# Properties predicted by machine learning for real and hypothetical materials

When rhombohedral CuMnF₆ (R3̄m) is calculated with ML-HSE06, the high-frequency dielectric constant is 2.95. When trigonal Mg₂HgTe₃ (P3m1) is calculated with ML-r2SCAN and r2SCAN+rVV10, the high-frequency dielectric constant is 6.98. When TiRuIrAl (F-43m) is calculated with ML-HSE06, the high-frequency dielectric constant is 25.3. When tetragonal K₃Ag(SO₄)₂ (I4̄) is calculated with ML-r2SCAN, the high-frequency dielectric constant is 2.48.